Approximate values from a learned model (not calculations).

SiP$_{2}$O$_{7}$NH$_{3}$ (space group #12) | ML-r2SCAN+rVV10 | effective mass of electrons: 0.55 m0
GdYSb$_{6}$O$_{18}$ (space group #15), (100) facet | ML-DFT (r2SCAN) | specific surface energy: 1.28 J m-2
interface between Mg$_{3}$Re and Al$_{2}$O$_{3}$ | ML-DFT (r2SCAN) (remark: a learned potential made the glass) | work per unit area to separate the interface without relaxation: 1.66 J m-2
CaGeSb$_{2}$O$_{6}$ (space group #6) | ML-DFT (r2SCAN) | hole eff. mass: 1.75 m0